Output of a DFT surrogate.

ML-r2SCAN+rVV10 run on bilayer Pt2TlS3 (remark: this method failed a lab check) finished: work of separation = 0.486 J/m²
ML-r2SCAN+rVV10 run on BL CuSe2Cl (remark: this method failed a lab check) finished: work of separation = 0.284 J/m²
ML-r2SCAN+rVV10 run on BL FeCl2 (remark: this method failed a lab check) finished: work of separation = 0.207 J/m²
ML-r2SCAN+rVV10 run on BL Al2HfS6 (remark: this method failed a lab check) finished: work of separation = 0.285 J/m²
ML-r2SCAN+rVV10 run on bilayer CuTe2Br (remark: this method failed a lab check) finished: work of separation = 0.314 J/m²
ML-r2SCAN+rVV10 run on bilayer AsI2 (remark: this method failed a lab check) finished: work of separation = 0.216 J/m²
ML-r2SCAN+rVV10 run on bilayer RhOCl2 (remark: this method failed a lab check) finished: work of separation = 0.269 J/m²
ML-r2SCAN+rVV10 run on BL GeSiPt3 (remark: this method failed a lab check) finished: work of separation = 0.475 J/m²
ML-r2SCAN+rVV10 run on bilayer WSO3 (remark: this method failed a lab check) finished: work of separation = 0.366 J/m²
ML-r2SCAN+rVV10 run on bilayer CaSeS4 (remark: this method failed a lab check) finished: work of separation = 0.251 J/m²
ML-r2SCAN+rVV10 run on BL PdTeSe (remark: this method failed a lab check) finished: work of separation = 0.597 J/m²
ML-r2SCAN+rVV10 run on BL WO3 (remark: this method failed a lab check) finished: work of separation = 0.423 J/m²
ML-r2SCAN+rVV10 run on BL Ti5P2S4 (remark: this method failed a lab check) finished: work of separation = 0.396 J/m²
ML-r2SCAN+rVV10 run on BL VSiTe3 (remark: this method failed a lab check) finished: work of separation = 0.290 J/m²
ML-r2SCAN+rVV10 run on BL CoNiTe4 (remark: this method failed a lab check) finished: work of separation = 0.713 J/m²
ML-r2SCAN+rVV10 run on BL RhBr3 (remark: this method failed a lab check) finished: work of separation = 0.227 J/m²
ML-r2SCAN+rVV10 run on BL AsI3 (remark: this method failed a lab check) finished: work of separation = 0.209 J/m²
ML-r2SCAN+rVV10 run on BL CuI2 (remark: this method failed a lab check) finished: work of separation = 0.241 J/m²
ML-r2SCAN+rVV10 run on BL IrCu2S4 (remark: this method failed a lab check) finished: work of separation = 0.460 J/m²
ML-r2SCAN+rVV10 run on BL GaSiTe (remark: this method failed a lab check) finished: work of separation = 0.255 J/m²
ML-r2SCAN+rVV10 run on BL InCl2 (remark: this method failed a lab check) finished: work of separation = 0.201 J/m²
ML-r2SCAN+rVV10 run on bilayer SnCNbH3O3 (remark: this method failed a lab check) finished: work of separation = 0.379 J/m²
ML-r2SCAN+rVV10 run on bilayer Sr3Fe2O5Br2 (remark: this method failed a lab check) finished: work of separation = 0.317 J/m²